Estimates, from a fitted model

Columns: ML-estimated incompressibility [GPa]; ML-estimated volume per atom [Å³ per atom]; ML-estimated highest phonon frequency [cm⁻¹]
Mn1 O8 Sc4 (No. 12) | 185, 11.10, 720
Fe0.7Sr0.3Se | 34.7, 23.5, 290
Cu1 S4 Tb2 | 77, 20.9, 350
SrLi2 (Fd-3m) | 12.2, 32.9, 270
Cd2 O5 Sc2 | 151, 13.06, 640
O16 S1 Te5 | 47.0, 13.95, 1100
Rb1 Se4 Tb1 | 35.7, 28.6, 250
Cs11 O8 | 22.6, 28.9, 530
Cd1 Cl7 Sb1 | 14.1, 27.8, 360
Mo0.75Si0.25Se2 | 46.3, 21.1, 500
Bi7 Ru3 | 77, 24.6, 180
Pt0.4Nb0.6IrO4 | 281, 11.01, 810
C3 Fe2 N5 Rb3 S3 | 20.5, 21.4, 1700
Cl1 Fe1 S1 | 29.7, 19.43, 450
Cd1 H4 O6 S1 | 35.1, 10.22, 3100
Ce1 K2 O8 V2 | 47.1, 16.27, 900
Gd1.99Ga6.01O12 | 154, 11.81, 770
Na1 O7 S2 Ta1 | 32.2, 13.66, 1200
Ce1 Ni11 | 171, 12.26, 300
Yb5Ga1.5In0.5Sb6 | 59, 27.9, 200
Ta0.83W0.17 | 211, 17.68, 180
Au1 O2 | 77, 12.76, 730
Ag1 Ga3 K9 O11 Sc1 | 50, 17.83, 730
La1 Pb4 Sb12 | 45.3, 30.3, 160
I5 Ta1 | 11.2, 38.6, 210
Al1 Cl6 K2 Na1 | 22.9, 25.3, 400
Mg0.044Hf0.044Al0.912N0.98P0.02 | 190, 10.92, 830
Ga1 Sb1 Se3 | 27.0, 27.1, 280
Al0.37Fe0.63O2H | 155, 8.39, 1900
Mn3Al1.94Ga0.06Si3O12 (No. 230) | 178, 9.78, 1000
Pd0.6Mo0.4 (No. 229) | 228, 14.78, 240
LaAlCu4 | 92, 16.34, 290